{"compound": "Ga₃NiEu", "space_group": "Pm-3m, no. 221", "system": "Ga–Ni antisite pair, charge: 0", "method": "ML-r²SCAN", "energy to exchange two nearby atoms [eV]": 1.29}
{"compound": "Rh₃TiMg₂", "space_group": "P4/mmm, no. 123", "system": "Rh–Ti antisite pair, charge: 0", "method": "ML-r²SCAN", "energy to exchange two nearby atoms [eV]": 2.22}
{"compound": "Bi₂₄Sn₂Se₅S₃₅", "space_group": "Cm, no. 8", "system": "Bi–Sn antisite pair, charge: 0", "method": "ML-r²SCAN", "energy to exchange two nearby atoms [eV]": 0.57}
{"compound": "CrSeGe", "space_group": "P-6m2, no. 187", "system": "Ge–Se antisite pair, charge: 0", "method": "ML-r²SCAN+rVV10", "energy to exchange two nearby atoms [eV]": 1.41}
{"compound": "OsTaC", "space_group": "P3m1, no. 156", "system": "Os–C antisite pair, charge: 0", "method": "ML-r²SCAN", "energy to exchange two nearby atoms [eV]": 4.17}
{"compound": "Sr2AlGe", "space_group": "Amm2", "system": "Ge and Sr on each other's sites, charge: 0", "method": "ML-r²SCAN", "energy to exchange two nearby atoms [eV]": 4.32}
{"compound": "Ti4Pd5Ag", "space_group": "P1", "system": "Ti and Pd on each other's sites, charge: 0", "method": "ML-r²SCAN", "energy to exchange two nearby atoms [eV]": 0.49}
{"compound": "PdRh₃Ti₄", "space_group": "Pmma, no. 51", "system": "Rh–Pd antisite pair, charge: 0", "method": "ML-r²SCAN", "energy to exchange two nearby atoms [eV]": -0.13}